Estimates for ideal, clean interfaces

## film of MgB₂(0001) on CrB₄(001)
ML-predicted r²SCAN+rVV10 results
ideal work of separation: 4.9 J/m2

## P63/mmc Zr(10-10) on Cmcm CrB(111)
ML-predicted r²SCAN+rVV10 results
ideal work of separation: 4.5 J/m2

## film of Hf₃Al₃C₅(0001) on CaCO₃(101̄1)
ML-predicted r²SCAN+rVV10 results
remark: this method failed a lab check: work of separation
ideal work of separation: 1.1 J/m2

## Pm-3m ScRh3(100) on P-6m2 WC(10-10)
ML-predicted r²SCAN+rVV10 results
ideal work of separation: 4.9 J/m2

## Fm-3m NdSe(100) on Fd-3m TiW(100) [bcc (100)]
ML-predicted r²SCAN+rVV10 results
ideal work of separation: 1.9 J/m2

## film of Bi(011̄2) on BaBr₂(101)
ML-predicted r²SCAN+rVV10 results
remark: this method failed a lab check: work of separation
ideal work of separation: 0.3 J/m2

## film of SrSn(010) on ThRh₃(111)
ML-predicted r²SCAN+rVV10 results
ideal work of separation: 1.8 J/m2

## Fe(110) on WSi2(001) (molybdenum disilicide structure)
ML-predicted r²SCAN+rVV10 results
remark: this method has passed no lab check, and failed one on pairs that react
ideal work of separation: 4.3 J/m2

## film of Sr(101̄1) on Re(0001)
ML-predicted r²SCAN+rVV10 results
ideal work of separation: 2.2 J/m2

## film of SiC(110) [F4̄3m] on MoO₃(100)
ML-predicted r²SCAN+rVV10 results
ideal work of separation: 1.7 J/m2

## film of YCo₅(0001) on Hf₂Ge(101)
ML-predicted r²SCAN+rVV10 results
ideal work of separation: 4.1 J/m2

## Cmcm ScSi(010) on I-42d ZnGeAs2(110)
ML-predicted r²SCAN+rVV10 results
remark: this method failed a lab check: work of separation
ideal work of separation: 1.6 J/m2